Properties predicted by machine learning for known or invented materials (not first-principles results).

Formula  Symmetry  System  Functional  Remark  Result
orthorhombic MnBiCa2O6 (010) surface  Cmc21  -  ML-r²SCAN+U  -  surface energy γ 0.63 J/m^2
Ir3Mg/amorphous SiO2 stack  -  -  ML-DFT (r2SCAN)  a learned potential made the glass; this method failed a lab check  effective gate work function φ_m,eff 3.71 eV
melt-quenched amorphous Si0.54La0.35B0.11O0.79N0.65  -  -  ML-r²SCAN+rVV10  a learned potential made the glass  mass per unit volume 4.31 g/cm^3
monoclinic CdZn7Ta7PaAs8  Pm  -  ML-DFT (r2SCAN)  -  intrinsic resistivity at 300 K 72 uOhm cm
orthorhombic TaScO4  Cmmm  substitutional N on the O site  an ML model of the study of a defect (r²SCAN, against HSE06's band edges)  further charges may be stable  mid-gap defect formation energy in the most favourable chemical-potential limit 1.77 eV
Nb3Te(111)/P(010) interface  -  -  ML-r²SCAN+rVV10  this method failed a lab check  ideal work of separation 2.78 J/m^2
ScGa/GaN(10-10) Schottky junction  -  -  ML-DFT (r2SCAN)  -  specific interface energy γ_i 0.07 J/m^2
Pa  Im-3m  dilute Au solute  ML-DFT (r2SCAN)  -  solution energy relative to the elemental solute -0.52 eV
In0.5Ga0.5As0.25P0.75/In0.3125Ga0.6875As0.125P0.875 heterostructure, strained to AlAs (001)  -  -  ML-HSE06 + SOC  this method failed a lab check  conduction band step from In0.5Ga0.5As0.25P0.75 to In0.3125Ga0.6875As0.125P0.875 0.16 eV
ScRu on AlGaN2(000-1)  -  -  ML-r²SCAN with HSE06 band edges  this method failed a lab check  electron injection barrier 1.61 eV
tetragonal HfCa2O4  I4/mmm  -  ML-DD-RSH-CAM with spin-orbit coupling  -  estimated energy band gap 6.28 eV
tetragonal Rh6Ag8Ga4LaSr3 (112) surface  I4/mmm  -  ML-DFT (r2SCAN)  -  surface energy γ 1.10 J/m^2